# Predictions of a model fitted to DFT for materials that may not exist

Formula; Functional; Remark; φBn [eV]
HfMo2/ZnO(10-10) interface; ML-r²SCAN with HSE06 band edges; this method failed a lab check; -0.16
ScGe on InGaAs2(001); ML-r²SCAN with HSE06 band edges; this method failed a lab check; -0.28
PtZn/InGaP2(001) interface; ML-r²SCAN with HSE06 band edges; this method failed a lab check; 0.84
RuB2/H-terminated diamond(100) interface; ML-r²SCAN with HSE06 band edges; this method failed a lab check; 4.78
Ta2B/AlGaAs2(001) interface; ML-r²SCAN with HSE06 band edges; this method failed a lab check; 0.84
PdZn/6H-SiC(0001) interface; ML-r²SCAN with HSE06 band edges; this method failed a lab check; 1.43
PdAs2/Ge(111) interface; ML-r²SCAN with HSE06 band edges; this method failed a lab check; 0.63
ScZn12/InAlP2(110) interface; ML-r²SCAN with HSE06 band edges; this method failed a lab check; 0.96
Ta5As4/SiGe(100) interface; ML-r²SCAN with HSE06 band edges; this method failed a lab check; 0.72
TaCr2/Si(110) interface, with Sb segregated at the interface; ML-r²SCAN with HSE06 band edges; this method failed a lab check; 0.36
TiIr3/N-terminated diamond(100) interface; ML-r²SCAN with HSE06 band edges; this method failed a lab check; 3.37
ScGa2/In2AsP(110) interface; ML-r²SCAN with HSE06 band edges; this method failed a lab check; -0.20
NbSn2/AlP(001) interface; ML-r²SCAN with HSE06 band edges; this method failed a lab check; 0.74
Pd5In3/c-BN(110) interface; ML-r²SCAN with HSE06 band edges; this method failed a lab check; 2.40
W/diamond(100) interface; ML-r²SCAN with HSE06 band edges; this method failed a lab check; 4.18
Rh3Se8/CdS(0001) interface; ML-r²SCAN with HSE06 band edges; this method failed a lab check; 0.35
TiSe/In2AsP(110) interface; ML-r²SCAN with HSE06 band edges; this method failed a lab check; -0.04
ZrNi2Ga/ZnSe(110) interface; ML-r²SCAN with HSE06 band edges; this method failed a lab check; 0.72
YRh5/AlGaAs2(110) interface; ML-r²SCAN with HSE06 band edges; this method failed a lab check; 0.87
MnSb/AlGaN2(0001) interface; ML-r²SCAN with HSE06 band edges; this method failed a lab check; 1.46
MgIr2 on Ge(001); ML-r²SCAN with HSE06 band edges; this method failed a lab check; 0.54
Mo3Os/GaAs(110) interface; ML-r²SCAN with HSE06 band edges; this method failed a lab check; 0.51
Re2P/ZnO(10-10) interface; ML-r²SCAN with HSE06 band edges; this method failed a lab check; 0.05
MoNi4/Cd2SeTe(110) interface; ML-r²SCAN with HSE06 band edges; this method failed a lab check; -0.25
Pt2Si/GaN(10-10) interface; ML-r²SCAN with HSE06 band edges; this method failed a lab check; 0.77
Nb3Au on InAlAs2(001); ML-r²SCAN with HSE06 band edges; this method failed a lab check; 0.55
MoB on Si(001), with segregated As; ML-r²SCAN with HSE06 band edges; this method failed a lab check; 0.46
PdCu/diamond(100) interface; ML-r²SCAN with HSE06 band edges; this method failed a lab check; 4.31
Ca5Ge3 on ZnO(0001); ML-r²SCAN with HSE06 band edges; this method failed a lab check; -0.47
ZrAl3/AlGaAs2(001) interface; ML-r²SCAN with HSE06 band edges; this method failed a lab check; 0.74
TaNi3/GaSb(100) interface; ML-r²SCAN with HSE06 band edges; this method failed a lab check; 0.42
Ta3Au/Si(110) interface, with In segregated at the interface; ML-r²SCAN with HSE06 band edges; this method failed a lab check; 0.44